ML estimates for possibly hypothetical materials.

| Crystal | Symmetry | Case | Functional | Remark | Result |
|---|---|---|---|---|---|
| tetragonal Zr₅Co₈Pt₂In₅ | I4/m | - | ML-r²SCAN | - | bulk modulus K 140 GPa |
| V4CuAuC2 | P-6m2 | - | ML-r²SCAN | - | shear modulus of elasticity 96 GPa |
| glassy Ta₀.₆Y₀.₂₇Zr₀.₁₃O₁.₇₇N₀.₂₆ | - | - | ML-r²SCAN+rVV10 | a learned potential made the glass | mass density ρ_m 7.29 g/cm^3 |
| ML SnSe/1T-TaSe₂ interface | - | - | ML-r²SCAN+rVV10 | - | W_ad (unrelaxed) 0.39 J/m2 |
| orthorhombic ordered Ta₀.₂Nb₀.₈Sb | Immm | - | ML-r²SCAN | - | ρ(300 K) 53 micro-ohm cm |
| triclinic OsHCl₆ | P-1 | - | ML-r²SCAN+rVV10 | - | hole effective mass 4.8 m0 |
| cubic Ti₃NB | Pm-3m | - | ML-r²SCAN | - | bulk modulus K 201 GPa |
| amorphous Si57N26H17 at 1.964 g/cm³ | - | - | ML-r²SCAN+rVV10 | a learned potential made the glass | E_form -0.28 eV/atom |
| glassy Al₀.₈₂K₀.₁₈O₀.₀₄N₀.₈₅ | - | - | ML-r²SCAN | a learned potential made the glass | static dielectric constant 9.9 |
| Nd4AlIn3Ag2Pt4 | P21/c | - | ML-r²SCAN | - | bulk modulus K 97 GPa |
| triclinic YAs₂RhPb₃Se₄ | P1 | temperature: 300 | ML-r²SCAN+rVV10 | - | κ_L (avg., isotopically pure, 300 K, r2SCAN-BTE) 0.80 W m⁻¹ K⁻¹ |
| Nb₂O₅(100) on a Pd₄S(100) substrate | - | - | ML-r²SCAN+rVV10 | this method failed a lab check | interface separation energy 1.39 J/m2 |